Rough figures, taken from calculations and perturbed at random.

If approximate r2SCAN+rVV10 with HSE06 band edges is used for R-3m Bi2Te2S(0001) on Cmcm NaAlF4(010), the resulting barrier height for holes going from Bi₂Te₂S to NaAlF₄ is about 4.1 eV.
Using approximate HSE06 hybrid DFT, we find that the metastable charge-state transition level (2+/3+) under the CBM for N on O's site next to a vacancy of O in anatase TiO2 (I41/amd) (remark: a level of N_O–v_O may be missing) is about 1.51 eV.
Estimated electron SBH shift for Sb in a void on the film side of the a-Ti₀.₅₀(Si,Ge)0.50/Si₀.₅Ge₀.₅ interface (sample 14, site 1, coordinated by 1 Ti, 4 Ge and 5 Si) (approximate HSE06+SOC): about 0.34 eV.
Evaluating the segregation energy normalized by the number of defects for a Σ27(115) grain boundary in Ir (structure 2) with H substituted at the tight site with approximate r2SCAN (Ansatz, on a learned potential's structure, mesh ang: 45) gives about -0.90 eV.
With the approximate r2SCAN meta-GGA functional, the charge-state transition level (0/2+) referenced to the VBM for a Ga–H defect pair (Ga_Mg–Hᵢ) in MgO works out to 3.65 eV.
Note that the approximate HSE06+SOC electron SBH shift for substitutional Al on Ge site 4 of plane 4, with 2 Ge and 2 Si nearest neighbors, in sample 2 of an amorphous Ti₀.₆₂(Si,Ge)0.38 contact to Si₀.₅Ge₀.₅ is 0.6 eV.
The approximate PBE0 prediction for the pairing energy (Hf_Al[+] + Mg_Al[0] ⇌ (Hf_Al–Mg_Al)[+], energy released on pairing) of Hf on Al's site next to Mg on Al's site in theta-Al2O3 (C2/m) is about 0.4 eV.
Note on N on O's site next to a vacancy of O in HfO2 (Pca21) (remark: N_O–v_O(+5) may not be converged; a level of N_O–v_O may be missing): pairing energy (N_O[3+] + V_O[2+] ⇌ (N_O–V_O)[5+], energy released on pairing) with approximate r2SCAN meta-GGA is -0.51 eV.
